# Surrogate-model predictions for possibly hypothetical materials (not simulated directly)

1. K2Tl3Br2F6 (P21/c): ML-r²SCAN+U longitudinal speed of sound 2.55 km/s
2. monoclinic Co3 Rh7 Sc9 Ti7 Zn1 (P21/m): ML-DFT (r2SCAN) longitudinal speed of sound 5.45 km/s
3. orthorhombic Ca1 La3 Mg4 P2 Sr2 (I222): ML-DFT (r2SCAN) longitudinal speed of sound 4.20 km/s
4. orthorhombic B2 Nb1 O6 Tl1 (Pna21): ML-DFT (r2SCAN) longitudinal speed of sound 4.06 km/s